Estimates, from a fitted model

For each compound: ML-estimated lattice constant c [Å]; ML-estimated formation energy [eV/at.]
NiBeO₂ (space group R3̄m, rhombohedral) | 10.02 -2.11
K₀.₇₉₂Cs₀.₀₈₈Ag₀.₁GaTe₂ (space group I4̄2d, tetragonal) | 10.22 -0.74
Al₂Gd₃ (space group I4/mcm, tetragonal) | 9.08 -0.42
Tb₂Re₄PtAl₆ (space group R3̄m, rhombohedral) | 8.80 -0.57
GdAgTe₂ (space group R3̄m, rhombohedral) | 8.50 -1.05
MoNaCsP₂O₉ (space group P6₅, hexagonal) | 12.33 -2.39
Zr₂Al₀.₅₇Pb₀.₄₃C (space group P6₃/mmc, hexagonal) | 18.34 -0.80
Pt₆Cr₆Hf (space group P6/mmm, hexagonal) | 6.95 -0.42
DyAgO₂ (space group R3̄m, rhombohedral) | 19.39 -2.50
BeRe₂O₈ (space group P3̄m1, trigonal) | 7.02 -1.82
Rb₀.₈Fe₁.₅₇Pt₀.₀₃SeS (space group I4/m, tetragonal) | 8.21 -0.81
TmSi₆Sn₆ (space group P6/mmm, hexagonal) | 12.31 -0.07
Ni₂Y₃B₂N₃ (space group I4/mmm, tetragonal) | 16.81 -1.27
Na₇Ti₆F₃₁ (space group R3̄, rhombohedral) | 11.51 -3.42
Mo5SiC2 (space group I4/mcm) | 7.43 -0.23
DyRuPrO (space group P4/nmm, tetragonal) | 9.46 -1.67
Al8In4Sn5N8O16 (space group P42/mmc) | 11.64 -1.87
SnY₃Mo₃ (space group P6₃/m, hexagonal) | 5.43 -0.28
MgLaO₃ (space group R3̄c, rhombohedral) | 13.92 -3.32
Ga2Si (space group I4/mmm) | 7.72 0.03
Gd₁.₈Yb₀.₂In (space group P6₃/mmc, hexagonal) | 7.96 -0.53
Sc₀.₇Er₀.₃VO₄ (space group I4₁/amd, tetragonal) | 6.20 -3.11
BaK2SiO4 (space group P63cm) | 8.63 -2.82
CsSn0.74Ge0.26Br3 (space group R3m) | 13.78 -1.36
SnAg₂NiTe₄ (space group I4̄, tetragonal) | 9.87 -0.17
Na₂Rb (space group P6₃/mmc, hexagonal) | 11.97 0.01
Pt₂Dy₂Ge (space group P4₂/mnm, tetragonal) | 4.644 -1.15
EuP₂BiO₈ (space group I4₁/amd, tetragonal) | 8.88 -2.66
ZnTmAsO (space group R3̄m, rhombohedral) | 16.41 -2.01
CuSrH₄O₄ (space group I4₁/acd, tetragonal) | 8.52 -1.51
GeNa₂NiS₄ (space group I4̄2m, tetragonal) | 8.78 -0.84
Sb₂Te₀.₃₅Se₂.₆₅ (space group R3̄m, rhombohedral) | 37.93 -0.23